ML-r²SCAN+rVV10 predicts that amorphous 42.6P2O5–31.3La2O3–26.1HfO2 (mol%) (remark: a learned potential made the glass) has a Young's modulus of 66 GPa.
ML-r²SCAN+rVV10 with HSE06 band edges predicts that cubic AgCl (100) on top of SiO2 (001) (I-42d) has a valence band lineup (film measured from the substrate) of 2.9 eV.